Values estimated by a neural network for known or invented materials (not calculations).

formula, symmetry, functional, hole density of states mass [m_e]
Tc₂AcO₈I, #164, ML-r2SCAN, 15.6
Si3Sn4Se3S12, P4/nmm, ML-r2SCAN+rVV10, 3.14
CaGeTe₂, #62, ML-r2SCAN+rVV10, 1.49
Sc₅O₂NS₄, #12, ML-r2SCAN, 1.33
C₁₀H₁₂N₄O₅S₂Zn, #15, ML-r2SCAN+rVV10, 8.8
SrCrTiP₃O₁₂, #161, ML-r2SCAN+U, 11.0
Au₂Sc₃Ac₅Na₁₀O₂₀, #2, ML-r2SCAN, 6.5
Ba₄CdSiTa₂O₁₂, #141, ML-r2SCAN, 4.1
cesium gallium selenide (CsGaSe₂), #15, ML-r2SCAN+rVV10, 3.65
KMg3(HAsO4)2(AsO4), P1, ML-r2SCAN+U, 10.8
magnesium titanium niobium oxide (Mg₃Ti₂Nb₂O₁₂), #1, ML-r2SCAN, 6.6
scandium titanium vanadium oxide (ScTi₂VO₆), #146, ML-r2SCAN, 12.2